Surrogate-model predictions

## cubic K2Pt(110) on monoclinic LaTaO4(100)
estimated r2SCAN+rVV10 results
work of separation: 1.09 J/m²

## hexagonal Pd2Si(10-10) on cubic Rh(110)
estimated r2SCAN+rVV10 results
work of separation: 4.12 J/m²

## tetragonal BaCu2O2(101) on orthorhombic SiSe2(110)
estimated r2SCAN+rVV10 results
work of separation: 0.51 J/m²

## tetragonal Zr2Ni(110) on hexagonal TiB2(0001)
estimated r2SCAN+rVV10 results
work of separation: 7.05 J/m²

## monoclinic Pt6Si5(001) on trigonal Pr2O2Se(0001)
estimated r2SCAN+rVV10 results
remark: this method failed a lab check: work of separation
work of separation: 1.55 J/m²

## Ir(001) on RuO2(101) (rutile structure)
estimated r2SCAN+rVV10 results
remark: this method has passed no lab check, and failed one on pairs that react
work of separation: 3.1 J/m²

## cubic Pt(111) on trigonal Ac2O3(0001)
estimated r2SCAN+rVV10 results
remark: this method failed a lab check: work of separation
work of separation: 2 J/m²

## tetragonal CuAu(001) on orthorhombic BaCu2Se2(100)
estimated r2SCAN+rVV10 results
remark: this method failed a lab check: work of separation
work of separation: 2.29 J/m²

## Fd-3m Si(100) on F-43m AlAs(100)
estimated r2SCAN+rVV10 results
work of separation: 1.79 J/m²

## Sr(001) deposited on Sc-terminated aluminium diboride-type ScB2(0001)
estimated r2SCAN+rVV10 results
remark: this method has passed no lab check, and failed one on pairs that react
work of separation: 1.28 J/m²

## hexagonal Ti2AlC(0001) on rhombohedral HgIn(01-12)
estimated r2SCAN+rVV10 results
work of separation: 3.12 J/m²

## Mg(0001) deposited on FeB-type TiSi(210)
estimated r2SCAN+rVV10 results
remark: this method has passed no lab check, and failed one on pairs that react
work of separation: 1.65 J/m²